Values estimated by a neural network for possibly hypothetical materials

When Ti9Nb7Si12 in R3 is calculated with ML-r2SCAN meta-GGA, the plasma frequency is 1.97 eV.
When amorphous Ge0.19Sb0.16Se0.65 is calculated with ML-r2SCAN+D3 (remark: a learned potential made the glass), the formation energy is -0.19 eV per atom.
We ran ML-r2SCAN meta-GGA on Nb2AuB in Cmm2 and found that its estimated band gap is 0.00 eV.
We ran ML-r2SCAN meta-GGA on Li2Ca5O5 (110) in Pm-3m and found that its E_surf is 0.69 J/m².